Rough figures, taken from calculations and perturbed at random

[approximate HSE06] α-Al2O3, 1NN complex of one F atom in place of a host O atom with the Ti_Al substitutional defect: binding energy with the Fermi level at the valence band's top = -0.48 eV
[approximate HSE06] wurtzite GaN, complex of Mn in place of one Ga atom and an extra, interstitial F atom (remark: Mn_Ga–F_i can rearrange into a lower defect; F_i can rearrange into a lower defect): pair binding energy (Mn_Ga(0) + F_i(-1) → Mn_Ga–F_i(-1)) = 0.97 eV
[approximate HSE06] InGaZnO4 (P2/m), first-neighbour pair formed by substitutional Al on the Zn site and the N-on-O substitution, an ordered alloy: binding energy (positive if they attract) (Fermi level at mid-gap) = 0.26 eV
[approximate HSE06] monoclinic HfO2, interstitial H next to interstitial H: binding energy (positive if they attract) (H_i(-1) + H_i(+1) → H_i–H_i(0)) = 0.67 eV